Q: What does ML-DFT (r2SCAN) give for the (100) face of Ga2Ru3Y5 [I213]?
A: The surface energy is 1.3 J/m2.

Task: estimate the ML model of a learned potential result for glassy 67.5SiO2–27.2Y2O3–5.3La2O3 (mol%).
Answer: density 3.9 g/cm³

Task: estimate the ML-DFT (r2SCAN) result for Al4CuSc [P4/mmm].
Answer: bulk modulus 99 GPa

Task: estimate the ML-r2SCAN+rVV10 result for Sb (01-12)/monolayer WSi2N4.
Answer: unrelaxed work of separation 0.3 J/m²

Task: estimate the ML-DFT (r2SCAN) result for the (116) face of Ag2Mg9Sr [I41/amd].
Answer: work function 3.5 eV

Task: estimate the ML-hybrid DFT (HSE06) result for La2O2(SeO4) [C2/c].
Answer: electronic permittivity 3.6

Q: What does ML-r2SCAN with hybrid band edges give for the 4H-SiC–a-Nd2Zn2O5 interface (remark: a learned potential made the glass; this method failed a lab check; 4f levels left out)?
A: The electron barrier is -0.8 eV.

Q: What does ML-DFT (r2SCAN) give for MnO9V3 [C2/c]?
A: The shear modulus is 25 GPa.

Q: What does ML-HSE06 on a learned potential's paths give for Ca vacancy migration in Ca2O4Si [Cmce] (ion charge: 2, path: the easiest)?
A: The migration barrier is 1.2 eV.

Task: estimate the ML-r2SCAN with HSE06 band edges result for a VSn2/AlGaN2 (0001) Schottky contact (remark: this method failed a lab check).
Answer: electron barrier 1.1 eV

Task: estimate the ML-r2SCAN with HSE06's shift result for glassy Ge53Te31Se16 (remark: a learned potential made the glass; this method failed a lab check).
Answer: estimated Tauc gap 0.4 eV

Q: What does ML-DFT (r2SCAN) give for a neutral missing Fe atom in FeMnSn [P-3m1] (Fe-rich limit)?
A: The formation energy is 0.1 eV.

Task: estimate the ML-r2SCAN+D3 result for amorphous Ge33Ga15Te40Se12 (remark: a learned potential made the glass).
Answer: formation energy -0.1 eV/atom

Task: estimate the ML-DFT (r2SCAN) result for AgS14Ta7 [P63/m].
Answer: plasma frequency 1.8 eV

Q: What does ML-hybrid DFT (HSE06) give for glassy 50SiO2–43SrO–7TiO2 (mol%) (remark: a learned potential made the glass)?
A: The estimated gap with tail states is 4.8 eV.

Task: estimate the ML-r2SCAN with HSE06's shift result for glassy Sb25Se47S28 (remark: a learned potential made the glass; this method failed a lab check).
Answer: estimated Tauc gap 1.3 eV

Task: estimate the ML-DFT (r2SCAN) result for KCu2F5 [Cmcm].
Answer: mean electron effective mass 7 m_e

Task: estimate the ML-DFT (r2SCAN) result for the (0001) face of In4N9W6 [P-62m].
Answer: work function 3.6 eV

Task: estimate the ML-DFT (r2SCAN) result for Nd3Si2Se8Br [C2/c] (remark: without LO-TO splitting).
Answer: highest zone-center phonon frequency 463 cm-1

Task: estimate the ML-r2SCAN+rVV10 result for Sn (100)/monolayer SnSe.
Answer: unrelaxed work of separation 0.6 J/m²

Q: What does ML-DFT (r2SCAN) give for the (102) surface of HfNbO3N [P41] (from the bulk band edges)?
A: The ionization energy is 6.7 eV.

Task: estimate the ML-hybrid DFT (HSE06) result for F on O's site in CaAg2O2 [I41/amd] (remark: further charges may be stable).
Answer: transition level above valence band (0/-1) 2.1 eV

Task: estimate the ML-RPBE result for the (113) face of Au2Ga6Ti3Zn [P4/mmm].
Answer: adsorption energy of CO by RPBE -1.2 eV

Q: What does ML-DFT (r2SCAN) give for Ag2O3Ti [Cmcm]?
A: The electronic permittivity is 5.7.